# ML estimates for known or invented materials (not simulated directly)

Sr(111) on Nb2O5(111) (B-type pentoxide structure) was studied in ML-r²SCAN+rVV10 with HSE06 band edges, where its electron barrier equals 0.25 eV.